Predictions of a model fitted to DFT for possibly hypothetical materials.

niobium(110) [Im3̄m]/lanthanum tantalate (001) [P2₁/c] interface / ML-r2SCAN+rVV10 with HSE06 band edges (remark: this method failed a lab check) / barrier height ΦBn 0.8 eV
calcium(100) [Fm3̄m]/calcium iodide (0001) [P3̄m1] interface / ML-r2SCAN+rVV10 with HSE06 band edges (remark: this method failed a lab check) / barrier height ΦBn 0.3 eV
Pbcn Mo2C(010) on P-4m2 InGaSb2(112) [zincblende (110)] / ML-r2SCAN+rVV10 with HSE06 band edges (remark: this method failed a lab check) / barrier height ΦBn 0.0 eV
MgAg(110) [Pm3̄m]/boron subphosphide (101̄1) [R3̄m] interface / ML-r2SCAN+rVV10 with HSE06 band edges (remark: this method failed a lab check) / barrier height ΦBn 1.6 eV
Ta₂Se₃(101̄) [P2₁/m]/magnesium sulfide (100) [Fm3̄m] interface / ML-r2SCAN+rVV10 with HSE06 band edges (remark: this method failed a lab check) / barrier height ΦBn 2.4 eV
ruthenium dioxide (101) [P4₂/mnm]/potassium nitrate (112̄0) [R3m] interface / ML-r2SCAN+rVV10 with HSE06 band edges (remark: this method failed a lab check) / barrier height ΦBn 1.4 eV
manganese antimonide (101̄0) [P6₃/mmc]/indium disilicate (110) [C2/m] interface / ML-r2SCAN+rVV10 with HSE06 band edges (remark: this method failed a lab check) / barrier height ΦBn 0.9 eV
PdCoO₂(011̄2) [R3̄m]/Cu₃VS₄(100) [P4̄3m] interface / ML-r2SCAN+rVV10 with HSE06 band edges (remark: this method failed a lab check) / barrier height ΦBn 1.0 eV